All results below come from a machine-learned surrogate that estimates what the named method would give; none is a calculation or measurement. Some random noise has been added.

The ML-r2SCAN meta-GGA number for the relaxed work of adhesion of an overlayer of Rh(111) on ZrO2(-111) (baddeleyite type) with 8.3e14 atoms/cm² of Al at the buried interface (remark: not checked against measurements) is 1.4 J m⁻².
Based on ML-r2SCAN+rVV10, the relaxed adhesion energy (work per area to split the interface, minimized over which surface keeps the impurity) for rutile-structured RuO2(100) coated with Ni(111), with H at 5.4 atoms per nm² at the boundary (remark: this method has passed no lab check, and failed one on pairs that react) is estimated at about 2.1 J m⁻².
In this work, the interstitial binding energy (relative to the existing neutral cluster and a distant neutral interstitial, positive if bound) for the Ni_i defect held at the CV cluster in diamond-cubic germanium (Fd-3m, No. 227) at the ML-HSE06 hybrid DFT level is 3.4 eV.
Q: What is the ML-HSE06 hybrid DFT incremental interstitial binding energy for an interstitial W atom held at a cluster of one Te substituted next to a vacancy in diamond-cubic germanium (remark: all defects neutral)? A: 2.50 eV.
Checked the ML-r2SCAN+rVV10 work of adhesion (energy per area to part the interface into relaxed surfaces, leaving the impurity where the energy is lower) for SiO2(111) (α-cristobalite type) covered first with Al at an areal density of 10.5 nm^-2 and then with Cr(110) (remark: this method failed a lab check: a work of adhesion's change between two substrates) and got about 1.6 J m⁻².
At the ML-HSE06 hybrid DFT level, the binding energy of the complex (energy released on pairing) for neutral defects for La on Si's site next to Sb on Ge's site in zinc-blende SiGe (F-43m, an ordered alloy) is 1.7 eV.
Modelling Nb3Rh on SiGe(110) with Sb on a host lattice site at the interface (remark: an idealized interface) with ML-r2SCAN meta-GGA, one finds that the segregation energy per dopant atom is -1.32 eV.
According to ML-r2SCAN meta-GGA, the segregation energy per dopant atom for one Nb atom in an interstitial position at the plane of contact between TaMoN and Si(100) (remark: an idealized interface) equals about -2.72 eV.
